Estimated by a model fitted to DFT

{"compound": "Fd-3m YIr2(111) grown on Fm-3m Al(111)", "method": "ML-predicted r²SCAN+rVV10", "work of separation (WoS) [J/m^2]": 3.8}
{"compound": "Fddd TiSi2(111) grown on Pna2_1 ZnCl2(100)", "method": "ML-predicted r²SCAN+rVV10", "remark": "this method failed a lab check: work of separation", "work of separation (WoS) [J/m^2]": 0.6}
{"compound": "F-43m SiC(110) grown on P4/nmm SrHCl(001)", "method": "ML-predicted r²SCAN+rVV10", "work of separation (WoS) [J/m^2]": 0.4}
{"compound": "I4/mmm ZrAl3(001) on Fm-3m Rb2Se(111)", "method": "ML-predicted r²SCAN+rVV10", "remark": "this method failed a lab check: work of separation", "work of separation (WoS) [J/m^2]": 0.3}
{"compound": "C2/m In2Ge2O7(110) on I4/mcm CsN3(112)", "method": "ML-predicted r²SCAN+rVV10", "work of separation (WoS) [J/m^2]": 0.7}
{"compound": "Fm-3m Ag(100) on Pm-3m HoTl(110)", "method": "ML-predicted r²SCAN+rVV10", "work of separation (WoS) [J/m^2]": 2}
{"compound": "zinc blende-type BN(110) with a Li(110) overlayer", "method": "ML-predicted r²SCAN+rVV10", "remark": "this method failed its lab check", "interfacial cleavage energy [J/m^2]": 1.5}
{"compound": "Fm-3m Cu(111) on P63/mmc SrCuAs(11-20)", "method": "ML-predicted r²SCAN+rVV10", "remark": "this method failed a lab check: work of separation", "work of separation (WoS) [J/m^2]": 1.9}
{"compound": "Pm-3m ThRh3(100) grown on Pm-3m HfRu(100)", "method": "ML-predicted r²SCAN+rVV10", "work of separation (WoS) [J/m^2]": 6}
{"compound": "Pna2_1 BiInO3(010) grown on P6_3/mmc MoSe2(0001)", "method": "ML-predicted r²SCAN+rVV10", "work of separation (WoS) [J/m^2]": 0.4}
{"compound": "Ama2 Sr2SnS4(100) grown on Cc Cu2SiS3(010)", "method": "ML-predicted r²SCAN+rVV10", "work of separation (WoS) [J/m^2]": 0.4}
{"compound": "Fm-3m Cu(110) grown on P6_3/mmc Zr2N2S(0001)", "method": "ML-predicted r²SCAN+rVV10", "remark": "this method failed a lab check: work of separation", "work of separation (WoS) [J/m^2]": 1.7}
{"compound": "Fm-3m TaN(100) grown on R-3m CuRhO2(01-12)", "method": "ML-predicted r²SCAN+rVV10", "remark": "this method failed a lab check: work of separation", "work of separation (WoS) [J/m^2]": 2.9}
{"compound": "Fm-3m ZrC(100) on Fd-3m Ca2Ta2O7(100)", "method": "ML-predicted r²SCAN+rVV10", "remark": "this method failed a lab check: work of separation", "work of separation (WoS) [J/m^2]": 1.1}
{"compound": "P6_3/mmc Cd(10-11) grown on P4_2/mnm FeGa3(101)", "method": "ML-predicted r²SCAN+rVV10", "remark": "this method failed a lab check: work of separation", "work of separation (WoS) [J/m^2]": 1.9}
{"compound": "Fm-3m Au(110) grown on I-42m Cu2CdGeSe4(001)", "method": "ML-predicted r²SCAN+rVV10", "remark": "this method failed a lab check: work of separation", "work of separation (WoS) [J/m^2]": 1.1}
{"compound": "HfN(110) with a Hf(0001) overlayer", "method": "ML-predicted r²SCAN+rVV10", "remark": "this method has passed no lab check, and failed one on pairs that react", "interfacial cleavage energy [J/m^2]": 3.8}
{"compound": "C2/m NbAs2(20-1) on Fm-3m TaN(100)", "method": "ML-predicted r²SCAN+rVV10", "work of separation (WoS) [J/m^2]": 2.2}
{"compound": "I4/mmm Y2BiO2(001) on Fm-3m NaCl(100)", "method": "ML-predicted r²SCAN+rVV10", "remark": "this method failed a lab check: work of separation", "work of separation (WoS) [J/m^2]": 0.6}
{"compound": "I4_1/amd In2S3(001) grown on Cmc2_1 Cs2S3(010)", "method": "ML-predicted r²SCAN+rVV10", "work of separation (WoS) [J/m^2]": 0.7}
{"compound": "I4/mcm TlInSe2(100) grown on P6_3/mmc MoTe2(0001)", "method": "ML-predicted r²SCAN+rVV10", "work of separation (WoS) [J/m^2]": 0.2}
{"compound": "P-6m2 WC(11-20) grown on Fm-3m BaF2(111)", "method": "ML-predicted r²SCAN+rVV10", "remark": "this method failed a lab check: work of separation", "work of separation (WoS) [J/m^2]": 0.8}
{"compound": "Fm-3m Pt(110) grown on Fm-3m ScS(100)", "method": "ML-predicted r²SCAN+rVV10", "work of separation (WoS) [J/m^2]": 3.2}
{"compound": "I4/mcm Ta5Ge3(110) on Ima2 Ca2Al2O5(010)", "method": "ML-predicted r²SCAN+rVV10", "remark": "this method failed a lab check: work of separation", "work of separation (WoS) [J/m^2]": 2.4}